# A fitted model's guesses

When interstitial H in InGa2AlSb4 (space group Pmn21) is calculated with ML-r2SCAN+rVV10, against HSE06's band edges, the depth of the defect's deepest level from the nearer band edge is 0.293 eV.

We ran ML-r2SCAN, against HSE06's band edges on interstitial H in ZrSn2O6 (space group P-31m) and found that its depth of the defect's deepest level from the nearer band edge is 0.59 eV.

When the point defect H_i in CuGe12Si16P3 (space group P1) is calculated with ML-r2SCAN, against HSE06's band edges, the depth of the defect's deepest level from the nearer band edge is 0.189 eV.

When the point defect As_i in ordered Sr0.75Ca0.25O (space group Pm-3m) is calculated with ML-r2SCAN, against HSE06's band edges, the depth of the defect's deepest level from the nearer band edge is 2.26 eV.

We ran ML-r2SCAN, against HSE06's band edges on the point defect Sn_Se in ordered BeTe0.75Se0.25 (space group P-4m2) and found that its depth of the defect's deepest level from the nearer band edge is 1.17 eV.

We ran ML-r2SCAN+rVV10, against HSE06's band edges on the point defect H_i in In4SnSe4 (space group I-4) and found that its depth of the defect's deepest level from the nearer band edge is 0.251 eV.

We ran ML-r2SCAN, against HSE06's band edges on the point defect P_i in SnBiO4 (space group Cm) and found that its depth of the defect's deepest level from the nearer band edge is 0.51 eV.

When the point defect Cd_Al in GaAlAsP (space group R3m) is calculated with ML-r2SCAN, against HSE06's band edges, the depth of the defect's deepest level from the nearer band edge is 0.206 eV.